formula, space group, functional, Vd
Br6 Ga1 Na2 Y1, R3, ML-r²SCAN+rVV10 shifted to the HSE06 gap, 20.1